Rough figures, taken from calculations and perturbed at random

Formula & Space group & Case & Method & Remark & Result \\
\hline
h-BN & P63/mmc & Mg on B's site next to N on B's site & approximate hybrid DFT (HSE06) & - & E(0/+) - E_VBM 1.69 eV \\
ordered Hf0.5Zr0.5O2 & Pc & La_Hf-V_O, an ordered alloy & approximate hybrid DFT (HSE06) & - & E(2-/-) - E_VBM 4.96 eV \\
2H-tungsten diselenide & - & O_Se-P_Se & approximate hybrid DFT (HSE06) & at or just beyond a band edge in HSE06 & E(0/+) - E_VBM 0.1 eV \\
calcium fluoride & Fm-3m & V_F-H_i & approximate hybrid DFT (HSE06) & the atom fills the vacancy & E(0/2+) - E_VBM 4.69 eV \\
hafnia & Pca21 & Sr_Hf center & approximate hybrid DFT (HSE06) & - & E(2-/0) - E_VBM 0.92 eV \\
cubic scandia & Ia-3 & H_i-H_i & approximate hybrid DFT (HSE06) & - & E(0/2+) - E_VBM 3.19 eV \\
alpha-quartz silicon dioxide & - & Mg_Si-Mg_Si & approximate hybrid DFT (HSE06) & Mg_Si–Mg_Si(-3) may not be converged; Mg_Si–Mg_Si can rearrange into a lower defect & E(3-/2-) - E_VBM 4.42 eV \\
c-indium(III) oxide & - & F_O-V_In & approximate hybrid DFT (HSE06) & the host may rearrange around F_O–v_In(+1) & E(2-/+) - E_VBM 1.94 eV \\